Surrogate-model predictions

compound; theory; work of interfacial separation [J/m2]
Im-3m Nb(111) on Fm-3m Co(100); ML-estimated r²SCAN+rVV10; 4.35
P63/mmc GaS(0001) on I4/mmm Ba3In2O6(001); ML-estimated r²SCAN+rVV10; 0.35